Estimates from a network trained on simulations (not first-principles results).

[ML-HSE] Rb2TeF8 in Imm2: electronic permittivity = 1.92
[ML-r²SCAN+rVV10 with HSE06 band edges] ordered GeTe0.875Se0.125 in R3m, F substitutional on Se, at the chemical potential limit most favorable to the defect (remark: further charges may be stable): formation energy with Fermi level in mid gap = 1.57 eV
[ML-r²SCAN] Ca18Ni10Pd5 in C2/m: shear modulus = 20.1 GPa
[ML-r²SCAN+rVV10] film of Be(0001) on RuO2(100) (remark: this method failed a lab check): work of separation = 4.08 J/m²
[ML-r²SCAN+rVV10] NaTiVTe4 in P1: energy of formation = -0.81 eV/atom
[ML-r²SCAN+rVV10 with HSE06 band edges] P-421m AgYTe2(100) deposited on P63mc GaN(10-10): valence offset (film less substrate) = 1.71 eV
[ML-r²SCAN] TiSe2 in Pa-3, (201) surface: adsorption energy of H by r2SCAN = 0.20 eV
[ML-r²SCAN+rVV10] AgInO(AsO4) in P2: hole mass = 5.4 m_e
[ML-r²SCAN] Ge6SiO8 in F-43m, neutral Si vacancy, Si-rich: defect formation energy = 10.41 eV
[an ML model of a dielectric-dependent hybrid + spin-orbit coupling] β-AlGaO3/β-AlGa0.75In0.25O3, pseudomorphic on β-Al0.75Ga1.25O3(−201) (remark: this method failed a lab check): hole barrier from the first layer into the second = -0.22 eV
[ML-r²SCAN+rVV10] CaYLiTeSe2 in Cmcm: mean electron mass = 0.59 m_e
[ML-r²SCAN+rVV10 with HSE06 band edges] Fm-3m Au(111) contact to Immm Sr2PdO3(001) (remark: this method failed a lab check): electron barrier = 1.08 eV
[ML-r²SCAN] Ir4InB4 in P42/n, neutral vacancy on the Ir sublattice, Ir-rich chemical potentials: defect formation energy = 2.08 eV
[ML-r²SCAN] Y5Sn3Te in R-3c: plasma frequency = 1.63 eV
[ML-r²SCAN+rVV10] film of P6/mmm YB2(10-10) on Cmce KO(111) (remark: this method failed a lab check): work of separation = 1.39 J/m²
[ML-r²SCAN] Sr2ScRuO6 in C2/m, (Sr_Sc + Sc_Sr) defect complex, charge: 0: energy to exchange two nearby atoms = 3.30 eV
[ML-r²SCAN] EuSi2 contact to Si(100), with As segregation: interface energy = 0.87 J/m²
[ML-DD-r²SCANH with spin-orbit coupling] Cs6HgSe4 in P63mc: predicted band gap = 3.03 eV
[an ML model of the study of a defect (r²SCAN+rVV10, against HSE06's band edges)] BiSbO3 in P21/c, Ca substitutional on Sb (remark: further charges may be stable): defect's formation energy in mid-gap, under the growth that favours it = 1.10 eV
[ML-HSE] K2Li2ThS4 in C2/m, Li interstitial (remark: further charges may be stable): transition level above valence band (0/-1) = 3.58 eV
[ML-r²SCAN] MnFe3N4 in P4mm: plasma frequency = 1.77 eV
[ML-r²SCAN] SnAg2Sb2 in P-3m1 (remark: without LO-TO splitting): top optical phonon = 143 cm-1
[ML-r²SCAN] ordered Hf0.25Ti0.75C in Cmmm, (021) surface: work function = 4.39 eV
[ML-r²SCAN] Zn7Ga7Sn3Rh7O32 in P1 (remark: without LO-TO splitting): top optical phonon = 685 cm-1
[an ML model of a dielectric-dependent hybrid + spin-orbit coupling] β-Ga1.25Al0.75O3/β-AlGaO3, pseudomorphic on β-Al0.5In0.5GaO3(001) (remark: this method failed a lab check): electron barrier from the first layer into the second = 0.25 eV
[ML-r²SCAN] Li6UO6 in R-3m, (Li_U + U_Li) defect complex, charge: 0: energy to exchange two nearby atoms = 5.35 eV
[ML-r²SCAN] GaCu16P3 in P-1, (112) surface: surface energy = 1.16 J/m2
[ML-r²SCAN+rVV10, quasi-harmonic to first order] Cs2PbTe2 in P-4b2: mean linear thermal expansion at 300 K by r2SCAN = 25.0 10⁻⁶/K
[ML-r²SCAN] Ca4Zn3Al in R-3m: energy of formation = -0.25 eV/atom
[ML-r²SCANh] GaRe3O12 in R3: electronic permittivity = 2.71
[ML-r²SCAN] Hf7SiO16 in P1, temperature: 300 K: isotopically pure lattice thermal conductivity = 3.6 W/(m K)
[ML-r²SCAN+rVV10] GeInSe2 in I-42d: bulk modulus = 30.5 GPa